Rough figures, taken from calculations and perturbed at random.

Within approximate DFT-HSE06, the (+/0) CTL below the CBM for P on Si's site next to a vacancy of Si in 4H-SiC (P63mc) (remark: P_Si–v_Si(+1) can rearrange into a lower defect; P_Si–v_Si can rearrange into a lower defect) comes to 2.23 eV.
Method: approximate DFT-HSE06; property: (5+/3+) CTL below the CBM; structure: the N_O–Hf_La pair in A-lanthanum(III) oxide (remark: Hf_La–N_O(+5) may not be converged); value: about 3.95 eV.
The approximate DFT-HSE06 functional places the (0/−) CTL below the CBM for the Hᵢ–Al_Ti pair in rutile titania (remark: sensitive to the host's soft mode) at about 0.02 eV.
As for the Va_Cu–Cl_O pair in dicopper oxide (Pn3̄m), the (0/−) CTL below the CBM with approximate DFT-HSE06 comes out at about 0.38 eV.
Estimated (+/0) CTL below the CBM for B on Si's site next to Hf on Si's site in α-quartz SiO2 (P3221) (remark: the host may rearrange around B_Si–Hf_Si(+1)) (approximate DFT-HSE06): about 7.15 eV.
We report the approximate DFT-HSE06 (0/−) CTL below the CBM for Al on Si's site next to B on Si's site in 3C-SiC (F-43m) as about 2.35 eV.
At the approximate DFT-HSE06 level, the (+/0) CTL below the CBM for the Fe_Ga–Ca_Ga pair in wurtzite gallium(III) nitride is 3.14 eV.
